Rough figures, taken from calculations and perturbed at random.

The predicted electron barrier from the first layer into the second for the PbZrO3–SrHfO3 heterointerface, coherently strained to (001)-oriented SrHfO3 (remark: this method failed a lab check: barrier for electrons), using approximate dielectric-dependent hybrid + SOC, is about 1.49 eV.
Applied to the BiInxY1−xO3 (x = 0.25)–SrxPb1−xZrO3 (x = 0.5) heterointerface, coherently strained to (001)-oriented Sr0.5Pb0.5ZrO3 (remark: this method failed a lab check: barrier for electrons), approximate dielectric-dependent hybrid + SOC gives the electron barrier from the first layer into the second as about 0.5 eV.
In the approximate HSE06 + SOC description of the GaAs1−xSbx (x = 0.1875)–AlxGa1−xAs (x = 0.125) heterointerface, coherently strained to (110)-oriented Al0.125Ga0.875As, the electron barrier from the first layer into the second is -0.1 eV.
The approximate HSE06 + SOC result for the electron barrier from the first layer into the second of the In0.8125Al0.125Ga0.0625Sb–In0.9375Al0.0625As0.3125Sb0.6875 heterointerface, coherently strained to (001)-oriented In0.75Ga0.25Sb (remark: a layer has next to no gap) is about -0.56 eV.
The value we adopt for the approximate HSE06 + SOC electron barrier from the first layer into the second of the AlAs–AlxGa1−xAs (x = 0.6875) heterointerface, coherently strained to (001)-oriented Al0.6875Ga0.3125As is about 0.02 eV.
When ZnS0.375Se0.3125Te0.3125/Hg0.625Zn0.375Se on InP(001) is treated with approximate HSE06 + SOC, the electron barrier from the first layer into the second is about -1.5 eV.
Within approximate HSE06 + SOC, the electron barrier from the first layer into the second for the HgxMg1−xS (x = 0.0625)–ZnSe1−xTex (x = 0.0625) heterointerface, coherently strained to (001)-oriented GaAs comes to about -0.18 eV.
In the case of the InxAl1−xSb (x = 0.1875)–GaSb heterointerface, coherently strained to (110)-oriented GaSb, the electron barrier from the first layer into the second from approximate HSE06 + SOC is about -0.36 eV.
At the approximate dielectric-dependent hybrid + SOC level, the electron barrier from the first layer into the second for the SrxCa1−xTiO3 (x = 0.5)–KNbO3 heterointerface, coherently strained to (001)-oriented YScO3 (remark: this method failed a lab check: barrier for electrons) is about -0.76 eV.
In approximate dielectric-dependent hybrid + SOC, the electron barrier from the first layer into the second associated with SrHf0.75Ti0.25O3/KTaO3 on SrZrO3(001) (remark: this method failed a lab check: barrier for electrons) is about -0.8 eV.
We report the approximate HSE06 + SOC electron barrier from the first layer into the second for the AlN–AlxGa1−xN (x = 0.375) heterointerface, coherently strained to (0001)-oriented AlN as about -1.19 eV.
As for the CdxMg1−xS (x = 0.125)–ZnSe heterointerface, coherently strained to (001)-oriented ZnSe, the electron barrier from the first layer into the second with approximate HSE06 + SOC comes out at about -0.45 eV.
Evaluating the electron barrier from the first layer into the second for the GaSb–CdSe1−xTex (x = 0.0625) heterointerface, coherently strained to (110)-oriented ZnTe (remark: this method failed a lab check: barrier for electrons) with approximate HSE06 + SOC gives -0.5 eV.
In the approximate HSE06 + SOC description of the Si1−xGex (x = 0.875)–Al0.625Ga0.375As0.875P0.125 heterointerface, coherently strained to (110)-oriented Ge (remark: this method failed a lab check: barrier for electrons), the electron barrier from the first layer into the second is 0.28 eV.
Result for the In0.25Al0.5625Ga0.1875Sb–In0.75Ga0.25As0.4375Sb0.5625 heterointerface, coherently strained to (110)-oriented InP0.5Sb0.5, approximate HSE06 + SOC level, electron barrier from the first layer into the second: about -1.2 eV.
The approximate HSE06 + SOC value of the electron barrier from the first layer into the second for In0.5Ga0.5As0.5625P0.4375/In0.3125Al0.0625Ga0.625As on InP(001) is about 0.1 eV.
Checked the approximate HSE06 + SOC electron barrier from the first layer into the second for Zn0.875Cd0.125Se0.3125Te0.6875/Zn0.4375Cd0.5625Se on InP(110) and got about -0.82 eV.
